amorphous Ge52Nb16Mg18Se14 by ML-r²SCAN+rVV10 (remark: a learned potential made the glass) => Young's modulus 77 GPa
amorphous Si67B23Na10 oxide by ML-r²SCAN+rVV10 (remark: a learned potential made the glass) => Young's modulus 50.3 GPa